At the ML-r²SCAN level, Y2GaFeS3O3 (Imma, orthorhombic) shows a mh* of 0.98 m_e. At the ML-r²SCAN level, RbLiRuF6 (P312, trigonal) shows a mh* of 34 m_e. At the ML-r²SCAN level, Cs8(N3)7(OH) (Pmm2, orthorhombic) shows a mh* of 22.0 m_e. According to ML-r²SCAN+rVV10, BaMgSTe (Cmcm, orthorhombic) has a mh* of 0.64 m_e. At the ML-r²SCAN+rVV10 level, Tl3UPb2Te6 (C2/m, monoclinic) shows a mh* of 0.57 m_e. At the ML model of a calculation of effective masses (r²SCAN on HSE06's structure, without spin-orbit coupling) level, fergusonite neodymium orthoniobate shows an avg. mh* of 2.21 m_e. At the ML-r²SCAN+rVV10 level, Rb2KNaI4 (P2/m, monoclinic) shows a mh* of 2.54 m_e. At the ML-r²SCAN+rVV10 level, Cl6N2Se3 (R-3c) shows a mh* of 4.1 m_e. At the ML-r²SCAN level, K2LaNpO6 (Fm-3m, cubic) shows a mh* of 2.22 m_e. According to ML-r²SCAN, Li2EuYF8 (I-4, tetragonal) has a mh* of 35 m_e. According to ML-r²SCAN, Cs2HNO4·2H2O (P2_1/c, monoclinic) has a mh* of 27.0 m_e. At the ML-HSE06 with spin-orbit coupling where it matters, averaged at 300 K, over all directions level, Ba8Sr3CaW4O24 (P-1) (carriers: holes) shows an avg. mh* at the HSE06 level of 6.0 m_e.